formula, functional, remark, work of separation [J/m^2]
Ru (0001) on Ta-terminated Ta2B (001), ML-r2SCAN+rVV10, this method failed a lab check, 5.88